Estimates for ideal, clean interfaces

| compound | theory | remark | work of separation [J/m²] |
|---|---|---|---|
| tetragonal Zr3Te(101)/orthorhombic Fe3Al2Si4(001) junction | ML-r²SCAN+rVV10 | - | 3.49 |
| cubic ScSb(100)/orthorhombic BaPbO3(121) junction | ML-r²SCAN+rVV10 | this method failed a lab check: work of separation | 2.56 |
| rock-salt NdTe(100)/cubic BaS(100) junction | ML-r²SCAN+rVV10 | this method failed a lab check: work of separation | 0.89 |
| Cmcm TiSi2(010) on Im-3m Li(111) | ML-r²SCAN+rVV10 | - | 2.29 |
| hexagonal NbB2(0001)/cubic LuMg(100) junction | ML-r²SCAN+rVV10 | - | 4.59 |
| hexagonal Hf5Al3N(10-10)/rhombohedral NaHoS2(10-14) junction | ML-r²SCAN+rVV10 | this method failed a lab check: work of separation | 1.23 |
| Fd-3m Ti2C(111) on P63/m Si3N4(10-10) | ML-r²SCAN+rVV10 | this method failed a lab check: work of separation | 4.4 |
| hexagonal Zn(10-10)/L12 NbRh3(100) junction | ML-r²SCAN+rVV10 | - | 3.89 |
| L12 ThRh3(110)/cubic BAs(110) junction | ML-r²SCAN+rVV10 | this method failed a lab check: work of separation | 3.19 |
| Ia-3 Mg3P2(110) on Pnma LaYO3(100) | ML-r²SCAN+rVV10 | - | 1.75 |
| P42/mnm Ti2N(110) on I4/mmm TiAl3(101) | ML-r²SCAN+rVV10 | - | 3.77 |
| I4/mmm TiAl3(101) on P-31m Ta2N(10-10) | ML-r²SCAN+rVV10 | - | 4.13 |
| perovskite CaSnO3(010)/cubic Mg2Sn(111) junction | ML-r²SCAN+rVV10 | - | 2.19 |
| cubic Fe(110)/hexagonal KSnAs(10-10) junction | ML-r²SCAN+rVV10 | this method failed a lab check: work of separation | 1.51 |
| CaCu5-type ThIr5(0001)/hexagonal Mg(0001) junction | ML-r²SCAN+rVV10 | - | 4.5 |
| hexagonal PtSn(10-10)/hexagonal WB2(0001) junction | ML-r²SCAN+rVV10 | - | 3.24 |
| hexagonal V2AlC(0001)/trigonal GeO2(01-11) junction | ML-r²SCAN+rVV10 | this method failed a lab check: work of separation | 3.75 |
| hexagonal MoSe2(0001)/antifluorite Li2O(111) junction | ML-r²SCAN+rVV10 | - | 0.38 |
| CsCl-type HoHg(110)/TiO2(110) [P42/mnm] junction | ML-r²SCAN+rVV10 | this method failed a lab check: work of separation | 2.26 |
| Al3Sc(111) on a Si2N2O(110) substrate | ML-r²SCAN+rVV10 | this method failed its lab check | 1.88 |
| rhombohedral B13C2(0001)/cubic Ba2MgWO6(111) junction | ML-r²SCAN+rVV10 | this method failed a lab check: work of separation | 3.4 |
| hexagonal YCu5(10-10)/orthorhombic Nb5B6(010) junction | ML-r²SCAN+rVV10 | - | 3.84 |
| tetragonal Ta3B2(111)/rhombohedral RbHoO2(10-11) junction | ML-r²SCAN+rVV10 | this method failed a lab check: work of separation | 1.75 |
| I4/mmm Pt2Si(100) on Fm-3m Li2S(110) | ML-r²SCAN+rVV10 | this method failed a lab check: work of separation | 1.14 |